# Machine-learning estimates for real and hypothetical materials

ML-r2SCAN run on Rb₃EuV₂O₈ (space group #11) finished: energy offset of the next same-spin conduction band = 0.07 eV